Predictions of a model fitted to DFT

Calculations on the Ti₀.₃Si₀.₇O₂/ML tungsten diselenide interface with ML-r²SCAN with hybrid band edges (remark: a learned potential made the glass; this method failed a lab check) yield a conduction-band offset ΔEc (Si₀.₇Ti₀.₃O₂ relative to WSe₂) of 0.7 eV.

With ML-r²SCAN with hybrid band edges, we obtain for the YN₀.₁₄O₁.₂₉/gallium nitride interface (remark: a learned potential made the glass; this method failed a lab check) a conduction-band offset ΔEc (Y₁O₁.₂₉N₀.₁₄ relative to GaN) of 1.2 eV.

Calculations on amorphous Ba0.6Hf0.4O1.4 on 4H-SiC with ML-r²SCAN with hybrid band edges (remark: a learned potential made the glass; this method failed a lab check) yield a conduction-band offset ΔEc (Ba₀.₆Hf₀.₄O₁.₄ relative to 4H-SiC) of 0.2 eV.

Calculations on the Nb₀.₇Ti₀.₃O₂.₃₅/gallium nitride interface with ML-r²SCAN with hybrid band edges (remark: a learned potential made the glass; this method failed a lab check) yield a conduction-band offset ΔEc (Nb₀.₇Ti₀.₃O₂.₃₅ relative to GaN) of 0.7 eV.

Calculations on amorphous Ge0.8N0.2O1.9 on GaN with ML-r²SCAN with hybrid band edges (remark: a learned potential made the glass; this method failed a lab check) yield a conduction-band offset ΔEc (Ge₀.₈N₀.₂O₁.₉ relative to GaN) of 1.0 eV.

Calculations on amorphous Sm2O3 on monolayer WS2 with ML-r²SCAN with hybrid band edges (remark: a learned potential made the glass; this method failed a lab check; 4f levels left out) yield a conduction-band offset ΔEc (Sm₂O₃ relative to WS₂) of 2.9 eV.

Calculations on the Nb₂Si₂O₉/ML tungsten diselenide interface with ML-r²SCAN with hybrid band edges (remark: a learned potential made the glass; this method failed a lab check) yield a conduction-band offset ΔEc (Nb₂Si₂O₉ relative to WSe₂) of 0.0 eV.

With ML-r²SCAN with hybrid band edges, we obtain for the aluminum nitride/ML molybdenum diselenide interface (remark: a learned potential made the glass; this method failed a lab check) a conduction-band offset ΔEc (AlN relative to MoSe₂) of 1.2 eV.

Calculations on the La₀.₈Nb₀.₂O₁.₇/ML tungsten disulfide interface with ML-r²SCAN with hybrid band edges (remark: a learned potential made the glass; this method failed a lab check) yield a conduction-band offset ΔEc (La₀.₈Nb₀.₂O₁.₇ relative to WS₂) of 3.1 eV.

With ML-r²SCAN with hybrid band edges, we obtain for amorphous Hf0.9Mg0.1O1.9 on GaAs (remark: a learned potential made the glass; this method failed a lab check) a conduction-band offset ΔEc (Hf₀.₉Mg₀.₁O₁.₉ relative to GaAs) of 2.1 eV.

With ML-r²SCAN with hybrid band edges, we obtain for the Be₂Ga₂O₅/ML tungsten diselenide interface (remark: a learned potential made the glass; this method failed a lab check) a conduction-band offset ΔEc (Be₂Ga₂O₅ relative to WSe₂) of 0.7 eV.

With ML-r²SCAN with hybrid band edges, we obtain for amorphous BaO on monolayer WSe2 (remark: a learned potential made the glass; this method failed a lab check) a conduction-band offset ΔEc (BaO relative to WSe₂) of 2.1 eV.

With ML-r²SCAN with hybrid band edges, we obtain for the Si₀.₇P₀.₃O₂.₁₅/Ga₂AsP interface (remark: a learned potential made the glass; this method failed a lab check) a conduction-band offset ΔEc (Si₀.₇P₀.₃O₂.₁₅ relative to Ga₂AsP) of 3.5 eV.

Calculations on the Be₀.₅Zr₀.₅O₁.₀₉N₀.₂₇/gallium nitride interface with ML-r²SCAN with hybrid band edges (remark: a learned potential made the glass; this method failed a lab check) yield a conduction-band offset ΔEc (Be₀.₅Zr₀.₅O₁.₀₉N₀.₂₇ relative to GaN) of 1.2 eV.

With ML-r²SCAN with hybrid band edges, we obtain for the Si₀.₄Sn₀.₆Te₂/silicon interface (remark: a learned potential made the glass; this method failed a lab check) a conduction-band offset ΔEc (Sn₀.₆Si₀.₄Te₂ relative to Si) of 1.0 eV.

Calculations on the Hf₂Nb₂O₉/silicon interface with ML-r²SCAN with hybrid band edges (remark: a learned potential made the glass; this method failed a lab check) yield a conduction-band offset ΔEc (Hf₂Nb₂O₉ relative to Si) of 0.5 eV.

With ML-r²SCAN with hybrid band edges, we obtain for the Ta₀.₅Ba₀.₅O₁.₀₇N₀.₄₆/silicon interface (remark: a learned potential made the glass; this method failed a lab check) a conduction-band offset ΔEc (Ta₀.₅Ba₀.₅O₁.₀₇N₀.₄₆ relative to Si) of 1.1 eV.

Calculations on the Ho₀.₈Ga₀.₂O₁.₅/4H-SiC interface with ML-r²SCAN with hybrid band edges (remark: a learned potential made the glass; this method failed a lab check; 4f levels left out) yield a conduction-band offset ΔEc (Ho₀.₈Ga₀.₂O₁.₅ relative to 4H-SiC) of -0.1 eV.

With ML-r²SCAN with hybrid band edges, we obtain for the Ti₀.₉Al₀.₁O₁.₆₇N₀.₁₉/4H-SiC interface (remark: a learned potential made the glass; this method failed a lab check) a conduction-band offset ΔEc (Ti₀.₉Al₀.₁O₁.₆₇N₀.₁₉ relative to 4H-SiC) of -0.6 eV.

With ML-r²SCAN with hybrid band edges, we obtain for the silicon nitride/SiGe₃ interface (remark: a learned potential made the glass; this method failed a lab check) a conduction-band offset ΔEc (Si₃N₄ relative to SiGe₃) of 2.2 eV.

With ML-r²SCAN with hybrid band edges, we obtain for amorphous Hf2Sc2O7 on Si (remark: a learned potential made the glass; this method failed a lab check) a conduction-band offset ΔEc (Hf₂Sc₂O₇ relative to Si) of 1.5 eV.

Calculations on the Ti₀.₁Hf₀.₉O₂/gallium nitride interface with ML-r²SCAN with hybrid band edges (remark: a learned potential made the glass; this method failed a lab check) yield a conduction-band offset ΔEc (Hf₀.₉Ti₀.₁O₂ relative to GaN) of 1.5 eV.

With ML-r²SCAN with hybrid band edges, we obtain for the Si₀.₈Ge₀.₂O₁.₂/gallium nitride interface (remark: a learned potential made the glass; this method failed a lab check) a conduction-band offset ΔEc (Si₀.₈Ge₀.₂O₁.₂ relative to GaN) of 3.3 eV.

Calculations on amorphous B0.9Sr0.1O1.45 on monolayer MoS2 with ML-r²SCAN with hybrid band edges (remark: a learned potential made the glass; this method failed a lab check) yield a conduction-band offset ΔEc (B₀.₉Sr₀.₁O₁.₄₅ relative to MoS₂) of 3.4 eV.

Calculations on the Ba₀.₅Ta₀.₅O₁.₀₇N₀.₄₆/ML tungsten disulfide interface with ML-r²SCAN with hybrid band edges (remark: a learned potential made the glass; this method failed a lab check) yield a conduction-band offset ΔEc (Ba₀.₅Ta₀.₅O₁.₀₇N₀.₄₆ relative to WS₂) of 2.5 eV.

Calculations on the Ge₀.₅Ta₀.₅O₁.₉₃N₀.₂₁/germanium interface with ML-r²SCAN with hybrid band edges (remark: a learned potential made the glass; this method failed a lab check) yield a conduction-band offset ΔEc (Ge₀.₅Ta₀.₅O₁.₉₃N₀.₂₁ relative to Ge) of 1.7 eV.

Calculations on amorphous Zr0.6Ca0.4O1.6 on 4H-SiC with ML-r²SCAN with hybrid band edges (remark: a learned potential made the glass; this method failed a lab check) yield a conduction-band offset ΔEc (Zr₀.₆Ca₀.₄O₁.₆ relative to 4H-SiC) of 0.3 eV.

Calculations on amorphous Y0.7Sc0.3O1.13N0.48 on 4H-SiC with ML-r²SCAN with hybrid band edges (remark: a learned potential made the glass; this method failed a lab check) yield a conduction-band offset ΔEc (Y₀.₇Sc₀.₃O₁.₁₃N₀.₄₈ relative to 4H-SiC) of -0.1 eV.

Calculations on the Ti₀.₆Hf₀.₄O₁.₄₅N₀.₃₆/gallium nitride interface with ML-r²SCAN with hybrid band edges (remark: a learned potential made the glass; this method failed a lab check) yield a conduction-band offset ΔEc (Ti₀.₆Hf₀.₄O₁.₄₅N₀.₃₆ relative to GaN) of 0.5 eV.

With ML-r²SCAN with hybrid band edges, we obtain for the B₀.₆Si₀.₄O₀.₃₈N₀.₈₈/4H-SiC interface (remark: a learned potential made the glass; this method failed a lab check) a conduction-band offset ΔEc (B₀.₆Si₀.₄O₀.₃₈N₀.₈₈ relative to 4H-SiC) of 2.6 eV.

Calculations on the N₂Zr₂O₉/gallium antimonide interface with ML-r²SCAN with hybrid band edges (remark: a learned potential made the glass; this method failed a lab check) yield a conduction-band offset ΔEc (N₂Zr₂O₉ relative to GaSb) of 1.5 eV.

With ML-r²SCAN with hybrid band edges, we obtain for amorphous Sm0.7Ga0.3O1.5 on Ge (remark: a learned potential made the glass; this method failed a lab check; 4f levels left out) a conduction-band offset ΔEc (Sm₀.₇Ga₀.₃O₁.₅ relative to Ge) of 2.2 eV.